Compound; Space group; Method; Reflectance at 450 nm [%]
B2 Mg1 Rh5 Y2; P4/mbm; ML-r2SCAN; 44
Mg6 Sn3 V1 Zn6; Cmmm; ML-r2SCAN; 68
Ag1 Ba2 In1 La4 Mg2; Cm; ML-r2SCAN; 57
Ca2Pd3MgGe4; P-4m2; ML-r2SCAN; 36
KPt2Zn9; I41/amd; ML-r2SCAN; 60
LaZn11Ge; C2/m; ML-r2SCAN; 74
Al8 Co2 Y1; Pbam; ML-r2SCAN; 54
SrNbNiP2; I-4m2; ML-r2SCAN; 40
Ag1 Al2 Zn2; P4/mbm; ML-r2SCAN; 81
La2 Na1 Pt3 Sb4; R3m; ML-r2SCAN; 45
Co1 Ge2 Pt1; Cmcm; ML-r2SCAN; 47
In3 Li1 Mg12; Pm; ML-r2SCAN; 86
YAgSn; P-62m; ML-r2SCAN; 50
Ag1 Cr2 Hf3; P4/mmm; ML-r2SCAN; 48
Ni1 Ti1 Zr1; P4/nmm; ML-r2SCAN; 52
Zn2FeSnTe10; P63mc; ML-r2SCAN+rVV10; 52